Estimates, from a fitted model

# ML-estimated band gap [electron-volts]; ML-estimated thermal conductivity κ [W/(cm K)]; ML-estimated linear thermal expansion coefficient [10⁻⁶/K]; ML-estimated shear modulus [gigapascals]
Cd3K2Si2S8 3.26, 0.0102, 15, 14.6
Ni2P3Br 1.07, 0.130, 13, 42.3
Ba21DyGe3As19 0.80, 0.0076, 15, 20.1
In4Er3Cs3Se12 2.21, 0.0070, 16, 13.1
MgSrB2O5 6.63, 0.0277, 12, 41.6
AlLaBa2S5 3.57, 0.0088, 14, 27.0
Bi4InS8 1.13, 0.0070, 14, 20.3
Bi2ZnS4 1.37, 0.0090, 13, 19.4